We used a machine-learned model to estimate what the named method would give for every value below; these are not calculations or measurements. Some random noise has been added.

In this work, the binding energy (positive if they attract) (between neutral defects) for Cd on Ge's site next to interstitial Ta in diamond-cubic Ge (Fd-3m) at the surrogate HSE06 level is 2.1 eV.
As for a defect pair of lanthanum substituting for aluminum and silicon substituting for nitrogen in aluminium nitride, the binding energy E$_{b}$ for neutral pair from neutral constituents (isolated defects minus complex) with surrogate HSE06 comes out at about 2.2 eV.
Checked the surrogate HSE06 binding energy of the complex (positive means attraction) for neutral defects for Na on Si's site next to O on Si's site in diamond cubic Si (Fd-3m) and got 3.7 eV.
Property: complex binding energy for neutral defects (energy cost of separating the pair); system: Si substituting for Se paired with Mn in an interstitial position in zincblende zinc(II) selenide (F-43m); surrogate HSE06 value: about 3.71 eV.
For the impurity-modified work of separation for a film of Ag(001) on Ta-ended Ta2AlC(0001) with 4.1e14 Mn atoms per square centimetre at the interface (remark: not checked against measurements), the surrogate r²SCAN value is about 2.7 J/m^2.
At the surrogate HSE06 level, the complex binding energy (neutral defects, > 0 is attractive) for Te_N-Nb_i in wurtzite GaN (P63mc, No. 186) is about 0.0 eV.
The surrogate HSE06 value of the pair binding energy (neutral defects, positive = bound) for a fluorine interstitial defect adjacent to an indium-for-silicon substitution in zinc-blende SiGe (F-43m, ordered alloy structure) is 1.0 eV.
Here the best-site segregation energy for a single Li interstitial at the interface of In on SiGe(100) (remark: an idealized interface) is given by surrogate r²SCAN as -0.57 eV.
The surrogate HSE06 result for the binding energy (positive if they attract) (between neutral defects) of C_{Ge}-Na_{Ge} in diamond-cubic Ge is 1.3 eV.
The surrogate r²SCAN value of the work of separation after relaxation for Mg(0001) in contact with Ti2N(111) across an interface containing 13.2 atoms/nm² of F (remark: not checked against measurements) is 0.79 J/m^2.
The surrogate HSE06 number for the total complex binding energy (summed formation energies of the neutral constituents minus that of the neutral cluster) of a vacancy with one Te and one Be on neighbouring lattice sites in α-germanium is 3.2 eV.
Surrogate HSE06 predicts the binding energy (positive if they attract) (between neutral defects) for interstitial Cl neighboring a substitutional W impurity (Cl_i–W_Si) in Si to be 1.0 eV.
